# Properties predicted by machine learning for known or invented materials (not calculations)

[ML-DFT-r2SCAN] Cu2ZnGeSe4 (copper zinc germanium selenide) in I-42m, #121, Cu–Zn exchange defect, charge: 0: E_f (close antisite pair) = 0.13 eV